Machine-learning estimates, not calculations

formula & space group & case & functional & remark & result \\
\hline
alpha-Al2O3 & R-3c & one Be atom in an interstitial position and one Ni atom in an interstitial position on neighbouring sites & surrogate HSE06 & - & binding energy when E_F lies at mid-gap 0.14 eV \\
fluorite CaF2 & - & Zn on Ca's site next to interstitial F & surrogate HSE06 & - & binding energy with pair and constituents neutral 0.51 eV \\
zinc-blende ZnTe & - & Sb substituting for Zn immediately neighbouring Si occupying one Te site & ML-estimated HSE06 & - & binding energy of the -2 complex 0.42 eV \\
wurtzite GaN & - & nearest-neighbour pair of S at a site normally held by N and an interstitial Mn atom & ML-estimated HSE06 & - & binding energy of the +2 complex -0.64 eV \\
HfO2 & Pca21 & Be_i defect with substitutional Ag on the Hf site as its nearest neighbour & ML-predicted HSE06 & - & pair binding energy for a Fermi level at mid-gap 2.1 eV \\
C & Fd-3m & complex of substitutional P on the C sublattice and Zn at a C site & ML-estimated HSE06 & - & neutral complex dissociation energy 4.34 eV \\
SiC & F-43m & H_Si–V_Si complex [+1], 3C & estimated HSE06 & - & rate-limiting migration barrier 4.45 eV \\
In2O3 & Ia-3 & Fe migration by the interstitial mechanism, bixbyite, charge 0 & ML-predicted r2SCAN & - & migration enthalpy 0.85 eV \\
beta-Ga2O3 & C2/m & Ta on Ga's site next to Zn on Ga's site & ML-estimated HSE06 & shallow levels aren't counted & transition level above valence band (+2/+1) 0.27 eV \\
α-quartz SiO2 & - & C on the O sublattice paired with a vacancy left by a missing Si atom at nearest-neighbour distance & ML-estimated HSE06 & shallow levels aren't counted & position of the +2/+1 level above the VBM 3.52 eV \\
HfZrO4 & Pc & substitutional Si on the Zr site as a nearest neighbour of the Br-on-O substitution, an ordered alloy & ML-estimated HSE06 & shallow levels aren't counted & +1/-1 charge-state transition energy above the VBM 4.89 eV \\
rutile GeO2 & - & C atom occupying an O site next to an I_O substitution & estimated HSE06 & shallow levels aren't counted & +1/0 charge-state transition energy above the VBM 2.4 eV \\